Machine-learning estimates, not calculations

According to ML-predicted r2SCAN+rVV10, the CaUO4(01-12)/AlInP2(001) [zincblende (100)] interface has a work per unit area to separate the interface into two free surfaces of 0.6 J/m^2.
According to ML-predicted r2SCAN+rVV10, the La2O2S(0001)/RbNdO2(0001) interface has a work per unit area to separate the interface into two free surfaces of 0.3 J/m^2.
According to ML-predicted r2SCAN+rVV10, the ZrC(100)/Ni2Si(100) interface has a work per unit area to separate the interface into two free surfaces of 3.2 J/m^2.
According to ML-predicted r2SCAN+rVV10, Fm-3m TiN(100) on F-43m InAs(110) (remark: this method failed a lab check: work of separation) has a work per unit area to separate the interface into two free surfaces of 0.8 J/m^2.
According to ML-predicted r2SCAN+rVV10, the Mg(10-11)/Pt2Ge(11-21) interface has a work per unit area to separate the interface into two free surfaces of 2.9 J/m^2.
At the ML-predicted r2SCAN+rVV10 level, P4/mmm TaRu(101) on P-3m1 SiTe2(01-11) shows a work per unit area to separate the interface into two free surfaces of 3 J/m^2.
According to ML-predicted r2SCAN+rVV10, the trigonal GeO2(01-11)/RuAl2(111) interface has a work per unit area to separate the interface into two free surfaces of 2.9 J/m^2.
At the ML-predicted r2SCAN+rVV10 level, the TiH2(112)/TaAs(001) interface shows a work per unit area to separate the interface into two free surfaces of 3.1 J/m^2.
At the ML-predicted r2SCAN+rVV10 level, the TiS3(001)/rhombohedral Al2O3(11-23) interface shows a work per unit area to separate the interface into two free surfaces of 0.5 J/m^2.
According to ML-predicted r2SCAN+rVV10, the Zr(10-10)/Fe2O3(10-11) interface (remark: this method failed a lab check: work of separation) has a work per unit area to separate the interface into two free surfaces of 4 J/m^2.
At the ML-predicted r2SCAN+rVV10 level, the Lu(0001)/ZrSi2(010) interface shows a work per unit area to separate the interface into two free surfaces of 3.8 J/m^2.
According to ML-predicted r2SCAN+rVV10, the PdCu3(100)/ZrNi3(0001) interface has a work per unit area to separate the interface into two free surfaces of 3.8 J/m^2.
According to ML-predicted r2SCAN+rVV10, the Ni3Sn4(001)/HfN(100) interface has a work per unit area to separate the interface into two free surfaces of 2.1 J/m^2.
According to ML-predicted r2SCAN+rVV10, the CoSi(100)/ZnCl2(010) interface (remark: this method failed a lab check: work of separation) has a work per unit area to separate the interface into two free surfaces of 1 J/m^2.
According to ML-predicted r2SCAN+rVV10, the Ni(111)/Os(0001) interface has a work per unit area to separate the interface into two free surfaces of 5.1 J/m^2.
At the ML-predicted r2SCAN+rVV10 level, the Nb3Si2(111)/Hf(10-11) interface shows a work per unit area to separate the interface into two free surfaces of 4.2 J/m^2.
At the ML-predicted r2SCAN+rVV10 level, the fcc Co(100)/Pd(100) interface shows a work per unit area to separate the interface into two free surfaces of 3.9 J/m^2.
According to ML-predicted r2SCAN+rVV10, Tl(0001) on TiO2(110) (rutile structure) (remark: this method failed a lab check: a work of adhesion's change between two substrates) has a reversible work per unit area to separate the interface into two free surfaces of 0.8 J/m^2.
According to ML-predicted r2SCAN+rVV10, the monoclinic MoO2(010)/MgNb2O6(100) interface (remark: this method failed a lab check: work of separation) has a work per unit area to separate the interface into two free surfaces of 0.8 J/m^2.
At the ML-predicted r2SCAN+rVV10 level, the NiAl(110)/CaS(100) interface (remark: this method failed a lab check: work of separation) shows a work per unit area to separate the interface into two free surfaces of 0.8 J/m^2.
At the ML-predicted r2SCAN+rVV10 level, the Ta3Al2C(110)/LiPb(01-12) interface shows a work per unit area to separate the interface into two free surfaces of 2 J/m^2.
At the ML-predicted r2SCAN+rVV10 level, Pnnm CuSe2(001) on I41/amd YSi2(101) shows a work per unit area to separate the interface into two free surfaces of 2.6 J/m^2.
According to ML-predicted r2SCAN+rVV10, Be(0001) deposited on Sc2O3(110) (bixbyite structure) (remark: this method failed a lab check: a work of adhesion's change between two substrates) has a reversible work per unit area to separate the interface into two free surfaces of 1.4 J/m^2.
According to ML-predicted r2SCAN+rVV10, CuZn(110) deposited on WC-ended W2C(110) (ζ-Fe2N structure) (remark: this method has passed no lab check, and failed one on pairs that react) has a reversible work per unit area to separate the interface into two free surfaces of 3.2 J/m^2.